Machine-learning estimates, not calculations

When monoclinic MoTe2(001) on hexagonal LaSeF(0001) is calculated with ML-r2SCAN+rVV10 (remark: this method failed a lab check: work of separation), the work of separation W_sep is 0.4 J m-2.

When orthorhombic RuB2(100) on trigonal TiTe2(0001) is calculated with ML-r2SCAN+rVV10, the work of separation W_sep is 1 J m-2.

When tetragonal Mo5Si3(110) on tetragonal TiGa3(101) is calculated with ML-r2SCAN+rVV10, the work of separation W_sep is 3.4 J m-2.

We ran ML-r2SCAN+rVV10 on Cmce P(010) on Pnma CsPbBr3(010) and found that its work of separation W_sep is 0.3 J m-2.

When the interface between Ir(111) and MoN(0001) is calculated with ML-r2SCAN+rVV10 (remark: this method has passed no lab check, and failed one on pairs that react), the work of separation W_sep is 3.3 J m-2.

When Fm-3m ScSe(100) on Cmcm NiB(010) is calculated with ML-r2SCAN+rVV10, the work of separation W_sep is 1.7 J m-2.

When Cmcm FeAl6(001) on I4/mcm Cr5B3(112) is calculated with ML-r2SCAN+rVV10, the work of separation W_sep is 4.3 J m-2.

We ran ML-r2SCAN+rVV10 on Fm-3m Pd(110) on P63mc CdBr2(0001) [4H polytype] (remark: this method failed a lab check: work of separation) and found that its work of separation W_sep is 0.7 J m-2.

We ran ML-r2SCAN+rVV10 on hexagonal CoSn(0001) on cubic InSb(111)A (remark: this method failed a lab check: work of separation) and found that its work of separation W_sep is 2.4 J m-2.

We ran ML-r2SCAN+rVV10 on cubic Cu(110) on hexagonal MoC(10-11) and found that its work of separation W_sep is 3.1 J m-2.

We ran ML-r2SCAN+rVV10 on P63/mmc Ti(0001) on P6/mmm ScB2(11-20) and found that its work of separation W_sep is 4.4 J m-2.

We ran ML-r2SCAN+rVV10 on cubic Cu(111) on tetragonal TaO2(110) and found that its work of separation W_sep is 1.5 J m-2.

When tetragonal Sr4P2O(101) on trigonal AlPO4(0001) is calculated with ML-r2SCAN+rVV10, the work of separation W_sep is 2.2 J m-2.

We ran ML-r2SCAN+rVV10 on cubic LaSe(100) on cubic VIr3(100) and found that its work of separation W_sep is 2.7 J m-2.

When orthorhombic Ga(001) on cubic Nb3Te(100) is calculated with ML-r2SCAN+rVV10, the work of separation W_sep is 3 J m-2.

When Immm Ti3B4(001) on C2/m AlNbO4(110) is calculated with ML-r2SCAN+rVV10 (remark: this method failed a lab check: work of separation), the work of separation W_sep is 2.1 J m-2.

When rhombohedral RbDyO2(10-11) on orthorhombic Sr2Sn(001) is calculated with ML-r2SCAN+rVV10, the work of separation W_sep is 0.9 J m-2.

We ran ML-r2SCAN+rVV10 on cubic Cu(110) on rhombohedral BaGeF6(11-20) (remark: this method failed a lab check: work of separation) and found that its work of separation W_sep is 0.5 J m-2.

We ran ML-r2SCAN+rVV10 on hexagonal Zn(0001) on tetragonal MoO2(100) and found that its work of separation W_sep is 0.7 J m-2.

We ran ML-r2SCAN+rVV10 on P4/nmm ZrSiS(001) on I41/amd In2S3(001) (remark: this method failed a lab check: work of separation) and found that its work of separation W_sep is 0.4 J m-2.

When tetragonal Mo2N(101) on hexagonal LiPd(0001) is calculated with ML-r2SCAN+rVV10, the work of separation W_sep is 4 J m-2.

We ran ML-r2SCAN+rVV10 on tetragonal ZrH2(101) on cubic DyNiSb(110) (remark: this method failed a lab check: work of separation) and found that its work of separation W_sep is 1.8 J m-2.

We ran ML-r2SCAN+rVV10 on Pnma ZrPtGe(001) on Fm-3m Fe3Al(100) and found that its work of separation W_sep is 3.9 J m-2.

We ran ML-r2SCAN+rVV10 on tetragonal NbIr(100) on monoclinic As2Te3(201) (remark: this method failed a lab check: work of separation) and found that its work of separation W_sep is 2.9 J m-2.